# A fitted model's guesses for known or invented materials (not calculations)

We ran ML-RPBE on the (0001) surface of AlCu (#191) and found that its DFT (RPBE) adsorption energy for H* is -0.21 eV.

We ran ML-RPBE on the (111) surface of In$_3$La (#221) and found that its DFT (RPBE) adsorption energy for H* is 0.14 eV.

When the (100) surface of Er$_2$GeO$_5$ (#14) is calculated with ML-RPBE, the DFT (RPBE) adsorption energy for H* is 1.21 eV.

We ran ML-r²SCAN on the (2$\bar{2}$1) surface of IrPbO$_3$ (#2) and found that its O adsorption energy (r2SCAN) is 1.55 eV.

We ran an ML model of the study of adsorption in HSE06 (starting from r2SCAN's structures) on the (11-22) surface of BaSnTeO6 (P-31c) and found that its E$_{ads}$(S) from HSE06 is 0.39 eV.

When the (11-20) surface of IrZn (P-6m2) is calculated with ML-BEEF-vdW, on RPBE's structures, the ΔE_OOH* (BEEF-vdW) is 3.23 eV.

When the (110) surface of GaN (F-43m) is calculated with ML-RPBE, the DFT (RPBE) adsorption energy for H* is -0.16 eV.

We ran ML-RPBE on the (102) surface of CuPt$_5$Sc$_4$ (#123) and found that its DFT (RPBE) adsorption energy for O* is -1.41 eV.

When the (010) surface of U$_4$As$_3$Cu (#65) is calculated with ML-r²SCAN, the adsorption energy of H$_2$O calculated with the r²SCAN functional is -0.55 eV.

When the (310) surface of PdBaO$_3$ (#221) is calculated with an ML model of the study of adsorption in HSE06+D4 (starting from r2SCAN+rVV10's structures), the H* adsorption energy ΔE$_{ads}$ (hybrid DFT, HSE06+D4) is -2.07 eV.

When the (010) surface of AlGe4C4N (Pmn21) is calculated with an ML model of the study of adsorption in HSE06+D4 (starting from r2SCAN's structures), the O* adsorption energy ΔE$_{ads}$ (hybrid DFT, HSE06+D4) is 1.44 eV.

We ran ML-r²SCAN on the (100) surface of BaCrNb (#38) and found that its O adsorption energy (r2SCAN) is -2.44 eV.